Machine-learning estimates, not calculations

trigonal CaMg2N2 (0001) grown on orthorhombic CsCuO (010) by estimated r2SCAN+rVV10 -> work of separation (WoS) 0.5 J m⁻²
Pm-3m PdCu3(100) on F-43m ZnS(100) by estimated r2SCAN+rVV10 (remark: this method failed a lab check: work of separation) -> work of separation (WoS) 1.6 J m⁻²
I4/mmm La2BiO2(101) on P-3m1 Hf2N2S(0001) by estimated r2SCAN+rVV10 (remark: this method failed a lab check: work of separation) -> work of separation (WoS) 1.1 J m⁻²
fcc Pb (110) grown on cubic FeNi3 (111) by estimated r2SCAN+rVV10 -> work of separation (WoS) 2.1 J m⁻²
P6222 NbGe2(10-10) on I-42d CuGaTe2(110) by estimated r2SCAN+rVV10 (remark: this method failed a lab check: work of separation) -> work of separation (WoS) 1.3 J m⁻²
δ-Ni2Si (101) grown on β-ThCl4 (100) by estimated r2SCAN+rVV10 (remark: this method failed a lab check: work of separation) -> work of separation (WoS) 0.4 J m⁻²
cubic NbC (100) grown on tetragonal MoSi2 (110) by estimated r2SCAN+rVV10 -> work of separation (WoS) 2.5 J m⁻²
hexagonal WS2 (0001) grown on orthorhombic CaTiO3 (010) by estimated r2SCAN+rVV10 -> work of separation (WoS) 0.4 J m⁻²
hexagonal NbN (10-10) grown on monoclinic ZrTe3 (10-1) by estimated r2SCAN+rVV10 -> work of separation (WoS) 0.5 J m⁻²
orthorhombic Ti6Ge5 (110) grown on cubic MgAu (110) by estimated r2SCAN+rVV10 -> work of separation (WoS) 2.2 J m⁻²
tetragonal MgH2 (110) grown on zircon-type ZrSiO4 (100) by estimated r2SCAN+rVV10 -> work of separation (WoS) 1.3 J m⁻²
antifluorite Ir2P (110) grown on hexagonal Mg (0001) by estimated r2SCAN+rVV10 -> work of separation (WoS) 3.1 J m⁻²
cubic C (100) grown on scheelite CaWO4 (001) by estimated r2SCAN+rVV10 -> work of separation (WoS) 1.2 J m⁻²
cubic MgAg (110) grown on cubic LaSe (100) by estimated r2SCAN+rVV10 -> work of separation (WoS) 1 J m⁻²
cubic Nb3Al2C (110) grown on cubic V3Sn (110) by estimated r2SCAN+rVV10 -> work of separation (WoS) 5.2 J m⁻²
tetragonal ZnGeAs2 (110) grown on trigonal Hf2N2S (0001) by estimated r2SCAN+rVV10 -> work of separation (WoS) 0.6 J m⁻²
hexagonal Ru2B3 (10-12) grown on orthorhombic Ag2SeO4 (111) by estimated r2SCAN+rVV10 (remark: this method failed a lab check: work of separation) -> work of separation (WoS) 1.9 J m⁻²
hexagonal Zr5Si3 (0001) grown on rhombohedral TlBiS2 (0001) by estimated r2SCAN+rVV10 (remark: this method failed a lab check: work of separation) -> work of separation (WoS) 1.5 J m⁻²
fcc Al (100) grown on hexagonal Zr (0001) by estimated r2SCAN+rVV10 -> work of separation (WoS) 3.6 J m⁻²
cubic Laves phase PrPt2 (100) grown on kesterite Cu2ZnSnS4 (100) by estimated r2SCAN+rVV10 (remark: this method failed a lab check: work of separation) -> work of separation (WoS) 2.5 J m⁻²
tetragonal TiAl3 (001) grown on tetragonal VNi3 (101) by estimated r2SCAN+rVV10 -> work of separation (WoS) 4.7 J m⁻²
tetragonal Nb3B2 (100) grown on hexagonal Tc (10-10) by estimated r2SCAN+rVV10 -> work of separation (WoS) 5.3 J m⁻²
I4/m Ta4N5(001) on Pm-3m LiTl(100) by estimated r2SCAN+rVV10 -> work of separation (WoS) 1.8 J m⁻²
GeO2 (101) (rutile type)/Ag (001) interface by estimated r2SCAN+rVV10 (remark: this method failed a lab check: a work of adhesion's change between two substrates) -> interfacial cleavage energy 1.2 J m⁻²